Estimates for ideal, clean interfaces

Q: What does ML-estimated r2SCAN+rVV10 give for fcc Pt(100) on tetragonal Ta₂Si(211)?
A: The work of separation is 5.65 J/m².

Q: What does ML-estimated r2SCAN+rVV10 give for cubic Cu₃Au(100) on rhombohedral GeTe(112̄0) (remark: this method failed a lab check: work of separation)?
A: The work of separation is 1.71 J/m².

Task: estimate the ML-estimated r2SCAN+rVV10 result for hexagonal PdTe(101̄1) on Chevrel-phase Mo₃Te₄(011̄2).
Answer: work of separation 0.58 J/m²

Q: What does ML-estimated r2SCAN+rVV10 give for perovskite LaLuO₃(001) on cubic BaSnO₃(110)?
A: The work of separation is 2.95 J/m².

Task: estimate the ML-estimated r2SCAN+rVV10 result for rutile RuO₂(110) on chalcopyrite CuInTe₂(001) (remark: this method failed a lab check: work of separation).
Answer: work of separation 1.15 J/m²

Task: estimate the ML-estimated r2SCAN+rVV10 result for cubic TbHg(100) on orthorhombic FeAl₃Si₂(001).
Answer: work of separation 2.89 J/m²

Task: estimate the ML-estimated r2SCAN+rVV10 result for hexagonal LaZn₅(112̄1) on cubic Ca₃SnO(100) (remark: this method failed a lab check: work of separation).
Answer: work of separation 1.15 J/m²

Q: What does ML-estimated r2SCAN+rVV10 give for rhombohedral PdCoO₂(0001) on orthorhombic TiSi(210)?
A: The work of separation is 4.78 J/m².

Q: What does ML-estimated r2SCAN+rVV10 give for C40 TaGe₂(101̄0) on orthorhombic Cs₂P₃(001) (remark: this method failed a lab check: work of separation)?
A: The work of separation is 0.47 J/m².

Q: What does ML-estimated r2SCAN+rVV10 give for Pd(111) on O-ended PtCoO2(0001) (delafossite structure) (remark: this method has passed no lab check, and failed one on pairs that react)?
A: The work of separation is 2.88 J/m².

Task: estimate the ML-estimated r2SCAN+rVV10 result for cubic BaZrO₃(110) on cubic SnF₃(100).
Answer: work of separation 1.36 J/m²

Task: estimate the ML-estimated r2SCAN+rVV10 result for trigonal Co₂AlSi₂(112̄0) on tetragonal FePt(101).
Answer: work of separation 3.5 J/m²

Q: What does ML-estimated r2SCAN+rVV10 give for half-Heusler LiAlGe(110) on hexagonal BaAgSb(101̄0)?
A: The work of separation is 0.78 J/m².

Q: What does ML-estimated r2SCAN+rVV10 give for hexagonal Ru(101̄0) on orthorhombic SrZnO₂(100) (remark: this method failed a lab check: work of separation)?
A: The work of separation is 1.59 J/m².

Task: estimate the ML-estimated r2SCAN+rVV10 result for fcc Cu(110) on cubic BP(100) (remark: this method failed a lab check: work of separation).
Answer: work of separation 3.06 J/m²

Task: estimate the ML-estimated r2SCAN+rVV10 result for hexagonal Co(101̄0) on cubic RuSi(100) (remark: this method failed a lab check: work of separation).
Answer: work of separation 3.58 J/m²

Task: estimate the ML-estimated r2SCAN+rVV10 result for rock-salt HoS(100) on tetragonal Zr₃Si(100).
Answer: work of separation 2.03 J/m²

Q: What does ML-estimated r2SCAN+rVV10 give for monoclinic Ga₂O₃(100) on cubic GeTe(100)?
A: The work of separation is 0.42 J/m².

Q: What does ML-estimated r2SCAN+rVV10 give for I4/mmm WSi2(110) on P63/mmc RhTe(10-10)?
A: The work of separation is 1.93 J/m².

Task: estimate the ML-estimated r2SCAN+rVV10 result for orthorhombic Ir₂Si(001) on orthorhombic Ag₃Sn(100).
Answer: work of separation 2.53 J/m²

Task: estimate the ML-estimated r2SCAN+rVV10 result for Fm-3m ErSb(100) on Cmcm ZrGe2(010).
Answer: work of separation 1.69 J/m²

Task: estimate the ML-estimated r2SCAN+rVV10 result for Fm-3m Co2FeAl(110) on Fm-3m Au(100).
Answer: work of separation 3.37 J/m²

Task: estimate the ML-estimated r2SCAN+rVV10 result for β-PbF₂(111) on rock-salt NiO(100).
Answer: work of separation 0.77 J/m²

Q: What does ML-estimated r2SCAN+rVV10 give for AlB2-type YSi₂(101̄1) on orthorhombic Cr₃C₂(100)?
A: The work of separation is 3.31 J/m².